Neural-network predictions:

orthorhombic intermetallic Y$_{15}$Pd$_{2}$Rh$_{5}$ (Immm, no. 71) was studied in ML-r²SCAN, where its elastic tensor component C$_{66}$ equals 23.2 GPa.
orthorhombic cobalt palladium arsenide (CoPd$_{2}$As$_{2}$) (Ibam, no. 72) was studied in ML-r²SCAN, where its elastic tensor component C$_{66}$ equals 50.3 GPa.
monoclinic Cd$_{4}$Ga$_{2}$MgSe$_{3}$Te$_{9}$ (P2$_{1}$, no. 4) was studied in ML-r²SCAN+rVV10, where its elastic tensor component C$_{66}$ equals 14.8 GPa.
monoclinic cesium cobalt fluoride (CsCoF$_{3}$) (C2/m, no. 12) was studied in ML-r²SCAN+U, where its elastic tensor component C$_{66}$ equals 23.8 GPa.
Within ML-r²SCAN+rVV10, monoclinic C$_{8}$H$_{12}$N$_{2}$NiO$_{4}$S$_{2}$ (P2$_{1}$, no. 4) is found to have an elastic tensor component C$_{66}$ of 9.6 GPa.
Within ML-r²SCAN, tetragonal B$_{2}$Fe$_{4}$PW (I4/mcm, no. 140) is found to have an elastic tensor component C$_{66}$ of 143.4 GPa.
orthorhombic magnesium manganese oxide (MgMnO$_{2}$) (Pmmn, no. 59) was studied in ML-r²SCAN+U, where its elastic tensor component C$_{66}$ equals 105.2 GPa.
Within ML-r²SCAN, HfMgCu9Sn9 (Amm2) is found to have an elastic tensor component C$_{66}$ of 40.0 GPa.
Within ML-r²SCAN, Sc2YNiIr2Al3 (Amm2) is found to have an elastic tensor component C$_{66}$ of 75.0 GPa.
Within ML-r²SCAN, tetragonal intermetallic CaMg$_{2}$Al$_{2}$ (I4/mmm, no. 139) is found to have an elastic tensor component C$_{66}$ of 34.9 GPa.
Within ML-r²SCAN+rVV10, tetragonal yttrium bromide (Y$_{5}$Br$_{8}$) (I4/mmm, no. 139) is found to have an elastic tensor component C$_{66}$ of 20.2 GPa.
Sr2Al2Sn2C (C2/m) was studied in ML-r²SCAN, where its elastic tensor component C$_{66}$ equals 31.3 GPa.
Within ML-r²SCAN, orthorhombic BFMg$_{2}$N$_{2}$ (Pnma, no. 62) is found to have an elastic tensor component C$_{66}$ of 36.9 GPa.
Within ML-r²SCAN+U, triclinic Am$_{2}$CoO$_{2}$Se$_{2}$ (P$\bar{1}$, no. 2) is found to have an elastic tensor component C$_{66}$ of 42.4 GPa.
Within ML-r²SCAN, BaTiN2 (P4/nmm) is found to have an elastic tensor component C$_{66}$ of 113.1 GPa.
monoclinic Ag$_{2}$Sc$_{2}$SeTe$_{3}$ (Cm, no. 8) was studied in ML-r²SCAN+rVV10, where its elastic tensor component C$_{66}$ equals 23.2 GPa.